formula & symmetry & case & functional & remark & result \\
\hline
tetragonal MoO$_2$(101)/trigonal HfS$_2$(0001) interface & - & - & ML-r²SCAN+rVV10 with HSE06 band edges & this method failed a lab check & Schottky barrier to the conduction band 0.15 eV \\
LiCd$_2$GaSe$_4$ & #82 & - & ML-r²SCAN+rVV10 & - & compression modulus 46.9 GPa \\
ramanite-(Rb) (RbB$_5$O$_6$(OH)$_4$·2H$_2$O) & - & - & ML-r²SCAN and r²SCAN+rVV10 & - & optical permittivity ε$_{opt}$ 2.19 \\
C$_{12}$H$_9$BrN$_2$ & #2 & (100) face, from the bulk band edges & ML-HSE06 & - & ionization potential (IP) 5.82 eV \\
Pd & Fm-3m & dilute Zn solute & ML-r²SCAN & - & E$_{sol}$ relative to the pure solute element -1.49 eV \\
interface of β-Ga$_2$O$_3$ with β-Al$_{0.25}$Ga$_{1.75}$O$_3$ (substrate: β-Al$_{0.25}$In$_{0.25}$Ga$_{1.5}$O$_3$(010)) & - & - & an ML model of a dielectric-dependent hybrid + SOC & this method failed a lab check & VBM of β-Ga$_2$O$_3$ relative to β-Al$_{0.25}$Ga$_{1.75}$O$_3$ -0.03 eV \\
BaNb$_6$O$_{16}$ & #38 & (010) face & an ML model of the study of adsorption in HSE06 (starting from r²SCAN's structures) & - & H adsorption energy (HSE06) -0.17 eV \\
Ca2RhSnO6 & P21/c & at 300 K & ML-r²SCAN & - & κ$_L$ (isotopically pure) 7.3 W m⁻¹ K⁻¹ \\
MgCrO$_3$ & #2 & - & ML-r²SCAN+U & without LO-TO splitting & highest optical phonon frequency at Γ 707 cm-1 \\
ZrZnCd$_2$I$_8$Br & #12 & - & ML-r²SCAN+rVV10 & - & compression modulus 14.2 GPa \\
WRh2Cu & Pmmn & - & ML-r²SCAN & - & G-modulus 100 GPa \\
PbCa2O4 & Pbam & - & ML-r²SCAN & - & electron effective mass m* 0.42 m_0 \\
MgSiO$_3$ & #69 & - & ML-r²SCAN & - & ion-clamped dielectric constant (r²SCAN) 2.59 \\
amorphous Co69B15Si6Y10 & - & - & ML-r²SCAN & a learned potential made the glass & ΔE$_f$ -0.07 eV/atom \\
tetragonal Ni$_3$P(101)/zinc-blende AlSb(100), fit 3 & - & - & ML-r²SCAN+rVV10 & this method failed a lab check & interfacial work of separation 2.40 J/m^2 \\
Mg3MoO6 & P21 & Mo vacancy, in the growth that favours it most & ML-r²SCAN with HSE06 band edges & further charges may be stable & formation energy with the Fermi level at midgap 7.91 eV \\
CuAuGeSe$_3$ & #29 & germanium vacancy & ML-HSE06 & further charges may be stable & (0/−1) thermodynamic transition level above the valence band edge 0.42 eV \\
Cd$_2$Ge & #225 & cadmium interstitial, growth conditions giving the lowest defect formation energy & ML-r²SCAN with HSE06 band edges & further charges may be stable & formation energy with the Fermi level at midgap 0.96 eV \\
Lu2HfSnS6 & Pm & (101) surface & ML-RPBE & - & RPBE adsorption energy of N 1.15 eV \\
PbPd$_2$Pa$_2$S$_6$ & #2 & substitutional zirconium impurity at the lead site & ML-HSE06 & further charges may be stable & (+1/0) thermodynamic transition level above the valence band edge 1.42 eV \\
Nb$_2$TeSe$_3$I$_4$ & #7 & - & ML-r²SCAN+rVV10 & - & m$_h$ 2.27 m_0 \\
amorphous Ti54Zn36Al10 oxide & - & - & ML-r²SCAN & a learned potential made the glass & static dielectric constant 22.1 \\
Y7Si2Ag6Rh2 & Pnma & - & ML-r²SCAN & - & Drude plasma frequency 2.06 eV \\
LaPt$_2$In$_2$ & #164 & neutral lanthanum vacancy, lanthanum chemical potential at its upper limit & ML-r²SCAN & - & ΔE$_f$ 4.20 eV \\